A fitted model's guesses for known or invented materials (not first-principles results)

When amorphous Si56La41Al3 oxide is calculated with ML-r2SCAN+rVV10 (remark: a learned potential made the glass), the E_form is -3.36 eV atom⁻¹.
When amorphous Si₃₉C₂₂N₂₁H₁₈ (at.%, mass density 2.212 g cm⁻³) is calculated with ML-r2SCAN+rVV10 (remark: a learned potential made the glass), the E_form is -0.27 eV atom⁻¹.
When amorphous 72.6TiO₂·18.5La₂O₃·8.9Bi₂O₃ is calculated with ML-r2SCAN+rVV10 (remark: a learned potential made the glass), the E_form is -3.26 eV atom⁻¹.
We ran ML-DFT-r2SCAN on Ti₆₂Al₁₇P₂₁ glass (remark: a learned potential made the glass) and found that its E_form is -0.62 eV atom⁻¹.
When amorphous Si82Al18 oxynitride with 39% N is calculated with ML-r2SCAN+rVV10 (remark: a learned potential made the glass), the E_form is -2.16 eV atom⁻¹.
We ran ML-r2SCAN+rVV10 on amorphous Y8S92 (remark: a learned potential made the glass) and found that its E_form is -0.18 eV atom⁻¹.
When Zr₅₃Co₃₁Al₁₆ glass is calculated with ML-DFT-r2SCAN (remark: a learned potential made the glass), the E_form is -0.16 eV atom⁻¹.
We ran ML-DFT-r2SCAN on Fe₇₈Co₆P₁₆ glass (remark: a learned potential made the glass) and found that its E_form is -0.07 eV atom⁻¹.
We ran ML-DFT-r2SCAN on Fe₇₉Y₁₆W₅ glass (remark: a learned potential made the glass) and found that its E_form is 0.17 eV atom⁻¹.
When amorphous (B₂O₃)₀.₃₆₁(WO₃)₀.₃₄(SiO₂)₀.₂₉₉ is calculated with ML-r2SCAN+rVV10 (remark: a learned potential made the glass), the E_form is -2.48 eV atom⁻¹.
We ran ML-r2SCAN+rVV10 on amorphous (ZrO₂)₀.₇₂₆(Y₂O₃)₀.₂₇₄ (remark: a learned potential made the glass) and found that its E_form is -3.76 eV atom⁻¹.
We ran ML-r2SCAN+rVV10 on amorphous As44Y20Sr36 (remark: a learned potential made the glass) and found that its E_form is -1.11 eV atom⁻¹.